Surrogate-model predictions

[ML-r²SCAN] tetragonal Mo2SbO2 (001) (I4/mmm): specific surface energy = 0.58 J m-2
[ML-r²SCAN+rVV10] amorphous 83.7HfO2–16.3Sc2O3 (mol%) (remark: a learned potential made the glass): energy of formation ΔE_f = -3.76 eV/atom
[ML-r²SCAN] orthorhombic Ta5Fe6Ga (Immm): Drude plasma frequency = 2.75 eV
[ML-HSE06] monoclinic Be7P2S21 (Cc): static relative permittivity = 5.50
[ML-r²SCAN] triclinic Mn2Al13 (P-1), Mn_Al + Al_Mn antisite pair, charge: 0: formation energy of a close antisite pair = 0.49 eV
[ML-HSE06 + SOC] InGaAs (56.25% In)/InAlP (81.25% In) interface, strained to In0.3125Ga0.6875As (001) (remark: this method failed a lab check): CBO (second layer − the first layer) = 0.56 eV
[ML-GGA-PBEsol] monoclinic Cs8ZrMo6O24 (C2/m), neutral vacancy on the oxygen sublattice, O-rich: ΔE_f = 4.26 eV
[ML-r²SCAN+rVV10] Cr(110) on KBr(001) (remark: this method failed a lab check): ideal work of separation (W_sep) = 0.47 J m-2
[ML-r²SCAN+rVV10] hexagonal La2NCl (0001) (P63/mmc): specific surface energy = 0.80 J m-2
[ML-r²SCAN+rVV10] amorphous 51Sc2O3–49Ta2O5 (mol%) (remark: a learned potential made the glass): ρ = 6.32 g/cm^3
[ML-HSE06 on a learned potential's paths] monoclinic TiV2O7 (C2), oxygen vacancy diffusion, ion charge: -2, path: the easiest: migration energy = 0.74 eV
[ML-HSE06+D3] AuTi6S13Cl (P1): predicted energy band gap = 0.37 eV
[ML-r²SCAN] Ca2CeRh (Pnma), (001) surface: vacuum work function = 2.66 eV
[ML-HSE06] LaOF (P4/nmm), Mg on La's site (remark: further charges may be stable): acceptor level (0/−) above E_v = 0.85 eV
[ML-r²SCAN+rVV10 with HSE06 band edges] La2O2Te(103) [I4/mmm]/BN(0001) [P63/mmc]: VBO (film − the substrate) = 2.78 eV
[ML-r²SCAN] hexagonal ScBe3P3 (P-62m): predicted energy band gap = 0.07 eV
[ML-GGA-PBEsol] Lu7Ti8N16 (R-3m), (0001) surface: vacuum work function = 6.43 eV
[ML-r²SCAN] Fe in Ta at 550 K: free energy change per solute atom on segregation from the bulk to grain boundaries = -0.92 eV
[ML-HSE06 on a learned potential's paths] tetragonal CaCdSe2 (P-4m2), Se_i diffusion, path: the easiest: migration energy = 0.41 eV
[ML-r²SCAN+rVV10] rhombohedral Ca4TeS3 (11-20) (R3m), from the bulk band edges: ionization energy = 4.63 eV
[ML-HSE06 on a learned potential's paths] monoclinic Sc5VAs7 (C2/m), arsenic vacancy diffusion, path: the easiest: migration energy = 1.22 eV
[ML-r²SCAN] monoclinic TiGe2O6 (100) (C2/c): ionization energy = 8.33 eV
[ML-r²SCAN] monoclinic HfSn9O20 (C2/m), Sn_Hf + Hf_Sn antisite pair, charge: 0: formation energy of a close antisite pair = -0.09 eV
[an ML model of a dielectric-dependent hybrid + SOC] KTa0.25Sb0.75O3/Sr0.5Pb0.5SnO3 interface, strained to Ba0.5Ca0.5SnO3 (001) (remark: this method failed a lab check): VBO (first layer − the second layer) = -0.90 eV